Estimated by a model fitted to DFT

Compound  Theory  Remark  Result
cubic LaNi2(100) on an orthorhombic AlGaN2(010) [wurtzite (10-10)] substrate  estimated r2SCAN+rVV10  this method failed a lab check: work of separation  work of separation per unit area 2.64 J m⁻²
Cmm2 V2MoO8(010) on P-3m1 SrMg2As2(0001)  estimated r2SCAN+rVV10  -  work of separation per unit area 1.33 J m⁻²
P21/c SrBiO3(011) on Fm-3m Rb2TeCl6(111)  estimated r2SCAN+rVV10  -  work of separation per unit area 0.38 J m⁻²
Rh(111)–Si-terminated RuSi(111) (caesium chloride structure) interface  estimated r2SCAN+rVV10  this method has passed no lab check, and failed one on pairs that react  interface separation energy 4.61 J m⁻²
monoclinic TiS3(001) on a trigonal SrZn2As2(10-11) substrate  estimated r2SCAN+rVV10  -  work of separation per unit area 0.46 J m⁻²
hexagonal Zr5Ge3(10-10) on a tetragonal FePd(001) substrate  estimated r2SCAN+rVV10  -  work of separation per unit area 4.02 J m⁻²
cubic LaTe(100) on a tetragonal Ta2Se(001) substrate  estimated r2SCAN+rVV10  -  work of separation per unit area 0.99 J m⁻²
cubic Cu3Au(100) on an anti-PbCl2-type Cs2S(100) substrate  estimated r2SCAN+rVV10  this method failed a lab check: work of separation  work of separation per unit area 0.53 J m⁻²
cubic Laves phase PrPt2(110) on a tetragonal SnO(001) substrate  estimated r2SCAN+rVV10  this method failed a lab check: work of separation  work of separation per unit area 1.3 J m⁻²
monoclinic Ir4Si5(001) on a zinc-blende ZnTe(100) substrate  estimated r2SCAN+rVV10  this method failed a lab check: work of separation  work of separation per unit area 1.16 J m⁻²
P6/mmm YbSi2(10-11) on I4/mmm In(110)  estimated r2SCAN+rVV10  -  work of separation per unit area 1.03 J m⁻²
Sb(0001)–TaN(10−10) (tungsten carbide structure) interface  estimated r2SCAN+rVV10  this method has passed no lab check, and failed one on pairs that react  interface separation energy 0.51 J m⁻²
cubic CoSi(100) on a cubic FeNi3(111) substrate  estimated r2SCAN+rVV10  -  work of separation per unit area 4.08 J m⁻²
orthorhombic RuB2(110) on an AlB2-type YbSi2(10-11) substrate  estimated r2SCAN+rVV10  -  work of separation per unit area 2.52 J m⁻²
tetragonal Ta2Si(101) on a cubic Mo3Ge(100) substrate  estimated r2SCAN+rVV10  -  work of separation per unit area 4.89 J m⁻²
Pm-3m HfRu(100) on Fm-3m Co2MnGe(110)  estimated r2SCAN+rVV10  -  work of separation per unit area 4.42 J m⁻²
trigonal Ti2O(0001) on a CaCu5-type ThIr5(11-21) substrate  estimated r2SCAN+rVV10  -  work of separation per unit area 5.8 J m⁻²
orthorhombic ZrPtGe(101) on a cementite-type Cr3C(011) substrate  estimated r2SCAN+rVV10  -  work of separation per unit area 3.96 J m⁻²
antiperovskite Na3OCl(100) on a cubic Rb2PtCl6(100) substrate  estimated r2SCAN+rVV10  -  work of separation per unit area 0.38 J m⁻²
L10 MnPt(110) on a cubic LaPb3(100) substrate  estimated r2SCAN+rVV10  -  work of separation per unit area 2.25 J m⁻²
cubic Mo3Ge(100) on an ε-ZnO2H2(001) substrate  estimated r2SCAN+rVV10  this method failed a lab check: work of separation  work of separation per unit area 1.82 J m⁻²
cubic Ir(110) on a trigonal Hf2N2S(01-11) substrate  estimated r2SCAN+rVV10  this method failed a lab check: work of separation  work of separation per unit area 2.62 J m⁻²
Re(0001)–KTaO3(110) (cubic perovskite structure) interface  estimated r2SCAN+rVV10  this method failed a lab check: a work of adhesion's change between two substrates  interface separation energy 0.93 J m⁻²
tetragonal ZrSiSe(001) on a cubic Mo3Si(100) substrate  estimated r2SCAN+rVV10  -  work of separation per unit area 1.73 J m⁻²